Neural-network predictions for possibly hypothetical materials (not first-principles results)

With ML-r2SCAN, we obtain for Ag3Nb on amorphous ZrO2 (remark: a learned potential made the glass; this method failed a lab check) a gate electrode EWF of 4.00 eV. Calculations on RhTe (P6₃/mmc) with ML-HSE06 yield an estimated band-gap energy of 0.00 eV. With ML-r2SCAN, we obtain for Ca₄SnTe₅ (P2₁/m) an electronic contribution to the dielectric constant of 7.93. With ML-r2SCAN+rVV10 with HSE06 band edges, we obtain for the monoclinic Sr₂Ru₃O₁₀ (10-1)/Th3P4-type Th₃Sb₄ (110) contact (remark: this method failed a lab check) a Schottky barrier to the conduction band of 0.20 eV.